formula  space group  case  method  remark  result
amorphous Sc$_{0.7}$Zn$_{0.3}$O$_{1.35}$/4H-SiC interface  -  -  ML-r²SCAN with hybrid band edges  a learned potential made the glass; this method failed a lab check  conduction band offset (insulator relative to the semiconductor) 0.08 eV
Sc2AgZn3  Fmmm  -  ML-r²SCAN  -  unscreened plasma frequency 4.56 eV
amorphous Ta$_{0.6}$Si$_{0.4}$O$_{2.3}$/single-layer MoS$_2$ interface  -  -  ML-r²SCAN with hybrid band edges  a learned potential made the glass; this method failed a lab check  conduction band offset (insulator relative to the semiconductor) 1.33 eV
RaAs$_8$  Pmn2$_1$, orthorhombic  -  ML-r²SCAN, quasi-harmonic to first order  -  mean linear thermal expansion coefficient at 300 K from r2SCAN 13.3 ×10⁻⁶ K⁻¹
MnSi$_6$C$_5$N$_2$  Pnnm, orthorhombic  (0 1 0) slab  ML-r²SCAN  -  surface energy 2.28 J m⁻²
Sc$_3$Pa$_2$BeSi$_9$B$_{10}$  Pmmm, orthorhombic  -  ML-r²SCAN  -  ΔE$_f$ -0.45 eV per atom
Sr$_6$Hf$_2$Ta$_3$Zn$_3$O$_{19}$  P4mm, tetragonal  -  ML-HSE06  -  predicted band gap 0.00 eV
In$_3$O$_4$  P2$_1$/m, monoclinic  -  ML-r²SCAN+U  -  G 48.3 GPa
CsIn$_9$As$_8$Te$_2$  I$\bar{4}$m2, tetragonal  (1 1 2) slab, from the bulk band edges  ML-HSE06  -  ionization potential (IP) 4.87 eV
TiSn2O4  P42/mbc  Ge on Sn's site  ML-r²SCAN with HSE06 band edges  further charges may be stable  (−/0) thermodynamic transition level above the valence band edge 1.65 eV
Na$_4$ReSb$_5$O$_{13}$  P3$_1$21, trigonal  -  ML-r²SCAN  -  m$_h$* 4.0 m₀
Ta$_2$MnAlC  P4/mmm, tetragonal  -  ML-r²SCAN  -  unscreened plasma frequency 3.13 eV